Estimated by a model fitted to DFT

formula & method & remark & work of separation [J m-2] \\
\hline
Sr$_{2}$NI (10$\bar{1}$4) deposited on CsBr (110) & ML-r²SCAN+rVV10 & - & 0.34 \\
Co$_{2}$MnGe (100) deposited on Ru (0001) & ML-r²SCAN+rVV10 & - & 4.9 \\
Fd-3m Si(111) on F-43m AlP(110) & ML-r²SCAN+rVV10 & - & 1.84 \\
Y$_{5}$Ge$_{3}$ (0001) deposited on Pd (111) & ML-r²SCAN+rVV10 & - & 3.72 \\
YB$_{2}$ (10$\bar{1}$1) deposited on V$_{2}$GaC (0001) & ML-r²SCAN+rVV10 & - & 3.73 \\
Ca$_{4}$P$_{2}$O (001) deposited on KCl (110) & ML-r²SCAN+rVV10 & - & 0.47 \\
BaNbO$_{3}$ (100) deposited on Zr$_{3}$Te (100) & ML-r²SCAN+rVV10 & - & 2.55 \\
Pm-3m ScPd3(110) on Fm-3m Co2MnAl(110) & ML-r²SCAN+rVV10 & - & 3.88 \\
Pm-3m HoHg(110) on Im-3m V(110) & ML-r²SCAN+rVV10 & - & 3.05 \\
Mo$_{2}$C (010) deposited on CsCl (110) & ML-r²SCAN+rVV10 & this method failed a lab check: work of separation & 0.75 \\
Fm-3m LaH2(111) on P4/mbm Nb3B2(111) & ML-r²SCAN+rVV10 & - & 2.42 \\
TaN (11$\bar{2}$0) [P$\bar{6}$m2] deposited on Fe (100) & ML-r²SCAN+rVV10 & - & 4.3 \\
ZrNi$_{3}$ (0001) deposited on In (101) & ML-r²SCAN+rVV10 & - & 2.59 \\
Pm-3m TiRe(100) on Imm2 Cu2SnTe3(101) & ML-r²SCAN+rVV10 & - & 2.87 \\
WC (11$\bar{2}$0) deposited on RbTbS$_{2}$ (10$\bar{1}$4) & ML-r²SCAN+rVV10 & this method failed a lab check: work of separation & 1.48 \\
Ti$_{3}$AlC (100) deposited on W$_{2}$B (211) & ML-r²SCAN+rVV10 & - & 4.78 \\